Machine-learning estimates, not calculations

SiC [P63mc], As migration by the vacancy mechanism, 4H, on C's site, paired with a vacancy of C, charge 0 by ML-HSE → migration barrier 4.37 eV